Neural-network predictions:

Calculations on C30H24CuN6O10S2 [P-1, no. 2] with ML-r²SCAN+rVV10 yield a G-modulus of 7 GPa. Calculations on Bi11GeMo12O48 [P1, no. 1] with ML-r²SCAN+U yield a G-modulus of 51 GPa. With ML-r²SCAN, we obtain for Zr7B8N3 [R3m, no. 160] a G-modulus of 205 GPa. With ML-r²SCAN, we obtain for La5Al2Ge2 [Cmce] a G-modulus of 20 GPa.